Machine-learning estimates, not calculations

At the ML-r²SCAN+rVV10 level, AlAsO4(0001) [P3121]/BaMg2Sb2(0001) [P-3m1] shows an ideal work of separation of 1.6 J m-2.
According to ML-r²SCAN+rVV10, Co2AlSi2(0001) [P-3m1]/Bi2Ti4O11(201) [C2/c] (remark: this method failed a lab check: work of separation) has an ideal work of separation of 1.1 J m-2.
According to ML-r²SCAN+rVV10, FePt(001) [P4/mmm]/GaN(11-20) [P63mc] (remark: this method failed a lab check: work of separation) has an ideal work of separation of 2.9 J m-2.
According to ML-r²SCAN+rVV10, RuAl(110) [Pm-3m]/Ti5Se4(100) [I4/m] has an ideal work of separation of 1.8 J m-2.
According to ML-r²SCAN+rVV10, ZrRu(100) [Pm-3m]/AlGaN2(010) [Pmc21] [wurtzite (10-10)] (remark: this method failed a lab check: work of separation) has an ideal work of separation of 3.1 J m-2.
According to ML-r²SCAN+rVV10, Re(0001) [P63/mmc]/ScB2(11-20) [P6/mmm] has an ideal work of separation of 4.6 J m-2.
According to ML-r²SCAN+rVV10, CuAu3(100) [Pm-3m]/Fe2B(101) [I4/mcm] has an ideal work of separation of 3.3 J m-2.
According to ML-r²SCAN+rVV10, ZrTe(10-11) [P-6m2]/Rh(111) [Fm-3m] has an ideal work of separation of 3.7 J m-2.